{"compound": "VW₂Sc", "space_group": "Immm, orthorhombic", "method": "ML-r2SCAN", "hyperbolic window width [eV]": 0.000}
{"compound": "orthorhombic BaTiO₃(010) on top of RuTe₂(110), coincidence cell 2", "method": "ML-r2SCAN+rVV10", "interface dipole potential [eV]": -0.50}
{"compound": "SrInSn₂", "space_group": "Pnma, orthorhombic", "method": "ML-r2SCAN", "average interband ε₂ between 800 and 2500 nm": 40.2}
{"compound": "SrMg8Rh4", "space_group": "I4/mmm", "method": "ML-r2SCAN", "R(633 nm) [%]": 55.2}
{"compound": "Pd₃Pt₂Rh₄Au₉", "space_group": "Imm2, orthorhombic", "method": "ML-r2SCAN", "ρ_0λ along the best axis [×10⁻¹⁶ Ω m²]": 9.7}
{"compound": "NbPd₅Cu₂", "space_group": "I4/mmm, tetragonal", "method": "ML-r2SCAN", "ρ·λ [×10⁻¹⁶ Ω m²]": 20.2}
{"compound": "CoSc₇I₁₂", "space_group": "R-3, rhombohedral", "method": "ML-r2SCAN+rVV10", "ab-plane effective electron mass [m₀]": 6.3}
{"compound": "SrEr2O4", "space_group": "Pnma", "method": "ML-r2SCAN", "electron Fröhlich coupling constant": 2.59}